Neural-network predictions for possibly hypothetical materials:

## Y3Sc4Al7 in C2/m, #12
ML-DFT (r2SCAN) results
localised surface plasmon Q factor (−ε_1/ε_2) for 633 nm light: 0.1